Machine-learning estimates, not calculations

Calculations on α-Al(100) on a cubic Laves phase NdPt2(110) substrate with surrogate r2SCAN+rVV10 yield an interface separation energy of 3.42 J/m².

With surrogate r2SCAN+rVV10, we obtain for cubic GaN(110) on a β-Mg2Si(110) substrate an interface separation energy of 2.25 J/m².

Calculations on hexagonal NdGa2(0001) on a cubic BeSe(111)A substrate with surrogate r2SCAN+rVV10 (remark: this method failed a lab check: work of separation) yield an interface separation energy of 1.9 J/m².

Calculations on trigonal BaZnO2(01-12) on a SiC(100) (F-43m) substrate with surrogate r2SCAN+rVV10 yield an interface separation energy of 3.53 J/m².

Calculations on Fm-3m PrH2(110) on Cmc21 Ge2ON2(110) with surrogate r2SCAN+rVV10 (remark: this method failed a lab check: work of separation) yield an interface separation energy of 2.44 J/m².

Calculations on bct In(001) on an orthorhombic InBr(010) substrate with surrogate r2SCAN+rVV10 (remark: this method failed a lab check: work of separation) yield an interface separation energy of 0.45 J/m².

Calculations on hexagonal Tm(10-11) on a cubic HfC(100) substrate with surrogate r2SCAN+rVV10 yield an interface separation energy of 2.73 J/m².

With surrogate r2SCAN+rVV10, we obtain for hexagonal Hf(10-10) on an orthorhombic LiC(101) substrate (remark: this method failed a lab check: work of separation) an interface separation energy of 1.75 J/m².

With surrogate r2SCAN+rVV10, we obtain for body-centered cubic K(100) on an orthorhombic Na2PtO2(001) substrate (remark: this method failed a lab check: work of separation) an interface separation energy of 0.41 J/m².

Calculations on cubic CsAu(100) on a rhombohedral GeTe(11-20) substrate with surrogate r2SCAN+rVV10 yield an interface separation energy of 0.8 J/m².

Calculations on TiAl(101) bonded to YF3(111) with surrogate r2SCAN+rVV10 (remark: this method failed a lab check: a work of adhesion's change between two substrates) yield a work of interfacial separation per unit area of 0.76 J/m².

Calculations on C15 PrPt2(100) on a rhombohedral Ti5Al2C3(0001) substrate with surrogate r2SCAN+rVV10 yield an interface separation energy of 3.8 J/m².

Calculations on rhombohedral HgIn(11-20) on a tetragonal SrGa4(103) substrate with surrogate r2SCAN+rVV10 yield an interface separation energy of 1.17 J/m².

With surrogate r2SCAN+rVV10, we obtain for rhombohedral Y2C(10-14) on a cubic BaTe(100) substrate (remark: this method failed a lab check: work of separation) an interface separation energy of 0.79 J/m².

Calculations on orthorhombic Nb5B6(010) on a cubic SrTiO3(110) substrate with surrogate r2SCAN+rVV10 (remark: this method failed a lab check: work of separation) yield an interface separation energy of 2.49 J/m².

With surrogate r2SCAN+rVV10, we obtain for Fd-3m C(111) on R-3c TeO3(10-11) an interface separation energy of 4.23 J/m².

Calculations on tetragonal LaOF(001) on an orthorhombic Ba2PdF6(100) substrate with surrogate r2SCAN+rVV10 yield an interface separation energy of 1.43 J/m².

With surrogate r2SCAN+rVV10, we obtain for cubic TiC(100) on a tetragonal Ga2Te5(121) substrate (remark: this method failed a lab check: work of separation) an interface separation energy of 0.66 J/m².

With surrogate r2SCAN+rVV10, we obtain for hexagonal Na3P(0001) on a cubic C(111) substrate an interface separation energy of 1.33 J/m².

With surrogate r2SCAN+rVV10, we obtain for rutile-type RuO2(110) on a tetragonal NbTe4(100) substrate an interface separation energy of 0.81 J/m².

Calculations on cubic C(111) on a matlockite-type PbBrF(001) substrate with surrogate r2SCAN+rVV10 yield an interface separation energy of 0.2 J/m².

With surrogate r2SCAN+rVV10, we obtain for Sc(0001) on Li2O(110) (antifluorite structure) (remark: this method failed a lab check: a work of adhesion's change between two substrates) a work of interfacial separation per unit area of 1.62 J/m².

Calculations on hexagonal HfB2(10-11) on a cubic MgRh2O4(110) substrate with surrogate r2SCAN+rVV10 (remark: this method failed a lab check: work of separation) yield an interface separation energy of 4.61 J/m².

Calculations on hexagonal SrAg5(10-10) on a hexagonal Mg(0001) substrate with surrogate r2SCAN+rVV10 yield an interface separation energy of 1.57 J/m².